Values estimated by a neural network for real and hypothetical materials (not first-principles results)

Ba$_3$MoN$_4$ in Pbca, no. 61, (021) slab, from the bulk band edges / ML-r2SCAN meta-GGA / VBM depth below vacuum 2.54 eV
CsLiCdSe2 in P-1 / ML-r2SCAN+rVV10 / m$_e$* 0.262 m_e
single-layer α-In$_2$Se$_3$ (tetrahedral In down) contacted by CoSi$_2$ (110) / ML-r2SCAN+rVV10 with HSE06 band edges (remark: this method failed a lab check) / n-type barrier height 0.42 eV
NaScGaZr$_2$N$_5$ in R3m, no. 160, at 300 K / ML-r2SCAN meta-GGA / lattice contribution to thermal conductivity in the isotopically pure limit 12.7 W/m·K
ScZn$_3$Ni$_2$ in P$\bar{3}$m1, no. 164 / ML-r2SCAN meta-GGA / orientation-averaged linear expansion coefficient α(300 K) 15.5 ×10⁻⁶ K⁻¹
Bi$_2$SnO$_5$ in Pnma, no. 62, (001) slab, from the bulk band edges / ML-HSE06 hybrid DFT / VBM depth below vacuum 5.78 eV
intermetallic SrZrIr2Al in I-4m2 / ML-r2SCAN meta-GGA / incompressibility 117 GPa
Au/SiGe (001) Schottky contact / ML-r2SCAN meta-GGA / interface energy per unit area 0.35 J m-2
CuGeSnO$_6$ in C2, no. 5 / ML-r2SCAN+U+rVV10 / predicted bandgap energy 0.47 eV
single-layer BiOBr contacted by Ta (111) / ML-r2SCAN+rVV10 with HSE06 band edges (remark: this method failed a lab check) / n-type barrier height -0.71 eV
Sr$_2$Ga$_2$SiO$_7$ in P2$_1$, no. 4 / ML-HSE06 hybrid DFT / optical permittivity ε$_{opt}$ 2.90
Sb$_2$S$_3$ (antimony trisulfide) in C2/m, no. 12, As dopant on a S site, in the growth that favours it most / ML-r2SCAN+rVV10 with HSE06 band edges (remark: further charges may be stable) / defect formation energy at mid-gap 0.70 eV